Estimated by a model fitted to DFT

When Fm-3m SrCl2(111) on F-43m AlSb(111)A is calculated with estimated r2SCAN+rVV10, the work of separation is 0.3 J/m².
When Zr$_3$O(0001) (R$\bar{3}$c)/BaNbO$_3$(111) (Pm$\bar{3}$m) is calculated with estimated r2SCAN+rVV10, the work of separation is 2.72 J/m².
When TaC(100) (Fm$\bar{3}$m)/Ca$_2$SnO$_4$(101) (Pbam) is calculated with estimated r2SCAN+rVV10 (remark: this method failed a lab check: work of separation), the work of separation is 1.35 J/m².
We ran estimated r2SCAN+rVV10 on SnSb$_2$Te$_4$(0001) (R$\bar{3}$m)/CaMoO$_4$(001) (I4$_1$/a) and found that its work of separation is 0.27 J/m².
When AlP(110) (F$\bar{4}$3m)/CaMg$_2$As$_2$(0001) (P$\bar{3}$m1) is calculated with estimated r2SCAN+rVV10, the work of separation is 0.85 J/m².
We ran estimated r2SCAN+rVV10 on Hf$_3$Ge$_2$(111) (P4/mbm)/GaN(10$\bar{1}$0) (P6$_3$mc) (remark: this method failed a lab check: work of separation) and found that its work of separation is 3.02 J/m².
We ran estimated r2SCAN+rVV10 on I-43d Bi4Ge3O12(110) on R-3m CdCN2(01-12) and found that its work of separation is 0.76 J/m².
When TaO$_2$(100) (P4$_2$/mnm)/AgInSe$_2$(101) (I$\bar{4}$2d) is calculated with estimated r2SCAN+rVV10 (remark: this method failed a lab check: work of separation), the work of separation is 0.68 J/m².
When Au(111) (Fm$\bar{3}$m)/K$_3$As(10$\bar{1}$0) (P6$_3$/mmc) is calculated with estimated r2SCAN+rVV10 (remark: this method failed a lab check: work of separation), the work of separation is 0.76 J/m².
We ran estimated r2SCAN+rVV10 on LiPb(11$\bar{2}$0) (R$\bar{3}$m)/Si$_2$N$_2$O(110) (Cmc2$_1$) (remark: this method failed a lab check: work of separation) and found that its work of separation is 1.68 J/m².
When MgCu$_2$(110) (Fd$\bar{3}$m)/CaSe(100) (Fm$\bar{3}$m) is calculated with estimated r2SCAN+rVV10 (remark: this method failed a lab check: work of separation), the work of separation is 1.14 J/m².
When Ag(100) (Fm$\bar{3}$m)/TaMoN(001) (P4/nmm) is calculated with estimated r2SCAN+rVV10, the work of separation is 1.57 J/m².